According to ML-r2SCAN+rVV10 with HSE06 band edges, a Pd(110) contact to ML SnO (remark: this method failed a lab check) has an n-type SBH of 2.2 eV.
According to ML-G0W0 with spin-orbit coupling, InAlTeO₆ (P312) has a predicted band-gap energy of 4.7 eV.
At the ML-r2SCAN+rVV10 with HSE06 band edges level, Fm3̄m VN(100) deposited on R3̄c InF₃(112̄0), fit 2 (remark: this method failed a lab check) shows an n-type SBH of 0.5 eV.
At the ML-r2SCAN+rVV10 level, CuPtCl₄ (Pbam) shows a me* of 4 m_e.
According to ML-r2SCAN+rVV10, C13H7Cl3O3 (P1) has an effective hole mass of 8 m_e.
According to ML-DFT (r2SCAN), Zr₃ZnIn₃ (C2/m) has a bulk modulus B0 of 98 GPa.
According to ML-DFT (r2SCAN), CoNi₂B (Cmcm) has a predicted band-gap energy of 0.0 eV.
According to an ML model of the study of a defect (r2SCAN, against HSE06's band edges), a Nb-for-Mo substitution in WMoO₆ (Amm2) (remark: further charges may be stable) has an E_form (mid-gap Fermi level, growth conditions favoring the defect) of 1.9 eV.